# Values estimated by a neural network for real and hypothetical materials

ML-r2SCAN meta-GGA run on (10-11) Be8 Co1 Pd3 surface (R3m, no. 160) finished: surface energy = 2.24 J/m²
ML-r2SCAN meta-GGA run on (110) Cu1 W3 surface (Pm-3n, no. 223) finished: surface energy = 3.14 J/m²
ML-r2SCAN meta-GGA run on (101) As1 Rh1 Ti1 surface (Pnma, no. 62) finished: surface energy = 1.78 J/m²
ML-DFT (PBEsol) run on Pt3BiGa2 (Cmcm), (110) surface finished: surface energy = 0.98 J/m²
ML-DFT (PBEsol) run on (2-1-13) Ge1 La1 O6 Te1 surface (P312, no. 149) finished: surface energy = 0.54 J/m²
ML-r2SCAN meta-GGA run on (110) Cu2 O5 Sr3 surface (Immm, no. 71) finished: surface energy = 0.98 J/m²
ML-r2SCAN meta-GGA run on CsAlSi3As4 (P2), (011) surface finished: surface energy = 0.46 J/m²
ML-r2SCAN meta-GGA run on (110) Mg1 Mo1 N7 V2 W2 surface (Cmcm, no. 63) finished: surface energy = 2.48 J/m²
ML-r2SCAN meta-GGA run on (10-10) Al2 Cu3 Ti1 surface (P6_3/mmc, no. 194) finished: surface energy = 1.78 J/m²
ML-r2SCAN meta-GGA run on (100) La1 N2 Ti1 surface (I4_1/amd, no. 141) finished: surface energy = 0.75 J/m²
ML-r2SCAN meta-GGA run on Rh4PdPt4 (I4/mmm), (001) surface finished: surface energy = 2.13 J/m²
ML-r2SCAN meta-GGA run on (11-1) C13H10N4O surface (P-1, no. 2) finished: surface energy = 0.08 J/m²
ML-r2SCAN+rVV10 run on (103) Au2 In7 Ta7 Zn3 surface (P4/nmm, no. 129) finished: surface energy = 1.52 J/m²
ML-r2SCAN meta-GGA run on (103) ordered Ba0.5Sr3Ca0.5Cu5Si surface (I2_12_12_1, no. 24) finished: surface energy = 0.62 J/m²
ML-r2SCAN meta-GGA run on (102) Ga2 Hg1 Se4 surface (I-42m, no. 121) finished: surface energy = 0.36 J/m²
ML-r2SCAN meta-GGA run on (100) As2 O5 Ti1 surface (Pnma, no. 62) finished: surface energy = 0.15 J/m²